Approximate values from a learned model for possibly hypothetical materials (not calculations).

Fm-3m LaN(100) on Fm-3m Ba2MgWO6(110)
functional: ML-r2SCAN+rVV10 with HSE06 band edges
band offset VBM(LaN) − VBM(Ba₂MgWO₆): 3.27 eV

Sm₂O₂S(011̄1) (P3̄m1)/AlInP₂(001) (P4̄m2) [zincblende (100)]
functional: ML-r2SCAN+rVV10 with HSE06 band edges
remark: 4f levels left out
band offset VBM(Sm₂O₂S) − VBM(AlInP₂): -1.44 eV

Ar(111) (Fm3̄m)/PbCl₂(101) (Pnma)
functional: ML-r2SCAN+rVV10 with HSE06 band edges
band offset VBM(Ar) − VBM(PbCl₂): -3.20 eV

Ba₂NF(101̄4) (R3̄m)/CaGeN₂(001) (I4̄2d)
functional: ML-r2SCAN+rVV10 with HSE06 band edges
band offset VBM(Ba₂NF) − VBM(CaGeN₂): 0.62 eV

HfSiO₄(110) (I4₁/amd)/MoSe₂(0001) (P6₃/mmc)
functional: ML-r2SCAN+rVV10 with HSE06 band edges
band offset VBM(HfSiO₄) − VBM(MoSe₂): -4.20 eV

Li₂S(111) (Fm3̄m)/MoSe₂(0001) (P6₃/mmc)
functional: ML-r2SCAN+rVV10 with HSE06 band edges
band offset VBM(Li₂S) − VBM(MoSe₂): -0.04 eV

P63/m Sr3GaN3(0001) on Fm-3m K2O(111)
functional: ML-r2SCAN+rVV10 with HSE06 band edges
band offset VBM(Sr₃GaN₃) − VBM(K₂O): 0.13 eV

Al₂O₃(100) (C2/m)/Sr₃BiN(110) (Pm3̄m)
functional: ML-r2SCAN+rVV10 with HSE06 band edges
band offset VBM(Al₂O₃) − VBM(Sr₃BiN): -5.54 eV

MnF₂(100) (P4₂/mnm)/InSb(110) (F4̄3m)
functional: ML-r2SCAN+rVV10 with HSE06 band edges
band offset VBM(MnF₂) − VBM(InSb): -2.61 eV

Si(100) (Fd3̄m)/MgB₉N(0001) (R3̄m)
functional: ML-r2SCAN+rVV10 with HSE06 band edges
band offset VBM(Si) − VBM(MgB₉N): 0.70 eV

Li₂Se(110) (Fm3̄m)/PbSb₂O₆(101̄2) (P3̄1m)
functional: ML-r2SCAN+rVV10 with HSE06 band edges
band offset VBM(Li₂Se) − VBM(PbSb₂O₆): 1.29 eV

P4/nmm CaHI(001) on Pmc21 AlInN2(100) [wurtzite (11-20)]
functional: ML-r2SCAN+rVV10 with HSE06 band edges
band offset VBM(CaHI) − VBM(AlInN₂): -1.33 eV

SrSb₂O₆(101̄1) (P3̄1m)/NiTiO₃(101̄1) (R3̄)
functional: ML-r2SCAN+rVV10 with HSE06 band edges
band offset VBM(SrSb₂O₆) − VBM(NiTiO₃): -1.37 eV

P-3m1 La2O3(0001) on P21/c Ba2TiO4(001)
functional: ML-r2SCAN+rVV10 with HSE06 band edges
band offset VBM(La₂O₃) − VBM(Ba₂TiO₄): 0.18 eV

KBr(110) (Fm3̄m)/ScNbO₄(010) (P2/c)
functional: ML-r2SCAN+rVV10 with HSE06 band edges
band offset VBM(KBr) − VBM(ScNbO₄): 0.56 eV

KBr(100) (Fm3̄m)/HfO₂(001) (Pbca)
functional: ML-r2SCAN+rVV10 with HSE06 band edges
band offset VBM(KBr) − VBM(HfO₂): 0.89 eV

Zn₂SnO₄(001) (Imma) [spinel (100)]/MgB₄(001) (Pnma)
functional: ML-r2SCAN+rVV10 with HSE06 band edges
band offset VBM(Zn₂SnO₄) − VBM(MgB₄): -3.10 eV

Lu₂WO₆(100) (P2/c)/Si(100) (Fd3̄m)
functional: ML-r2SCAN+rVV10 with HSE06 band edges
band offset VBM(Lu₂WO₆) − VBM(Si): -3.85 eV

AlN(112̄0) (P6₃mc)/LaRhO₃(110) (Pnma)
functional: ML-r2SCAN+rVV10 with HSE06 band edges
band offset VBM(AlN) − VBM(LaRhO₃): -0.60 eV

SnTe(100) (Fm3̄m)/SiS₂(100) (Ibam)
functional: ML-r2SCAN+rVV10 with HSE06 band edges
band offset VBM(SnTe) − VBM(SiS₂): 3.00 eV

SnNb₂O₆(001) (C2/c)/GaN(101̄0) (P6₃mc)
functional: ML-r2SCAN+rVV10 with HSE06 band edges
band offset VBM(SnNb₂O₆) − VBM(GaN): 0.23 eV

Ag₂GeS₃(100) (Cmc2₁)/Ca₃V₂O₈(100) (C2/m)
functional: ML-r2SCAN+rVV10 with HSE06 band edges
band offset VBM(Ag₂GeS₃) − VBM(Ca₃V₂O₈): 2.16 eV

Fm-3m SrO(100) on Fm-3m Zn2Sn(111)
functional: ML-r2SCAN+rVV10 with HSE06 band edges
band offset VBM(SrO) − VBM(Zn₂Sn): -2.71 eV

AlNbO₄(201̄) (C2/m)/BaSe(100) (Fm3̄m)
functional: ML-r2SCAN+rVV10 with HSE06 band edges
band offset VBM(AlNbO₄) − VBM(BaSe): -2.07 eV

CsAu(100) (Pm3̄m)/Ca₃SnO(100) (Pm3̄m)
functional: ML-r2SCAN+rVV10 with HSE06 band edges
band offset VBM(CsAu) − VBM(Ca₃SnO): -1.89 eV

LaScO₃(100) (Pnma)/BaMoO₄(112) (I4₁/a)
functional: ML-r2SCAN+rVV10 with HSE06 band edges
band offset VBM(LaScO₃) − VBM(BaMoO₄): 1.36 eV

NaInS₂(101̄4) (R3̄m)/HfS₃(001) (P2₁/m)
functional: ML-r2SCAN+rVV10 with HSE06 band edges
band offset VBM(NaInS₂) − VBM(HfS₃): 0.74 eV

ZnTe(110) (F4̄3m)/Ca₂Ga₂O₅(110) (Ima2)
functional: ML-r2SCAN+rVV10 with HSE06 band edges
band offset VBM(ZnTe) − VBM(Ca₂Ga₂O₅): 1.44 eV

SnS(100) (Pnma)/SiO₂(101̄1) (P3₂21), coincidence cell 2
functional: ML-r2SCAN+rVV10 with HSE06 band edges
band offset VBM(SnS) − VBM(SiO₂): 3.91 eV

SiC(111)B (F4̄3m)/SrGeTeO₆(112̄0) (P312)
functional: ML-r2SCAN+rVV10 with HSE06 band edges
band offset VBM(SiC) − VBM(SrGeTeO₆): 2.72 eV

NdPdBi(100) (F4̄3m)/InP(110) (F4̄3m)
functional: ML-r2SCAN+rVV10 with HSE06 band edges
remark: 4f levels left out
band offset VBM(NdPdBi) − VBM(InP): 1.34 eV

InN(0001)B (P6₃mc)/KCl(100) (Fm3̄m), coincidence cell 2
functional: ML-r2SCAN+rVV10 with HSE06 band edges
band offset VBM(InN) − VBM(KCl): 2.76 eV